# A fitted model's guesses for known or invented materials (not calculations)

crystal & space group & system & theory & remark & result \\
\hline
cerium thulium nickel phosphide Ce$_{6}$Tm$_{2}$Ni$_{6}$P$_{19}$ & C222 & V$_\text{Tm}^{×}$, Tm-rich & ML-r2SCAN meta-GGA & - & defect formation energy 5.28 eV \\
C$_{10}$H$_{12}$N$_{4}$O$_{3}$ & P2$_{1}$ & - & ML-r2SCAN+rVV10 & - & ΔE$_{f}$ -0.20 eV atom⁻¹ \\
K$_{6}$Si$_{2}$O$_{7}$ & P2$_{1}$/c & Cl$_\text{O}$ & ML-r2SCAN with HSE06 band edges & further charges may be stable & ε(−/0) − E$_{v}$ 4.37 eV \\
Mo on GaN(000-1) & - & - & ML-r2SCAN meta-GGA & - & γ$_{int}$ 1.54 J m⁻² \\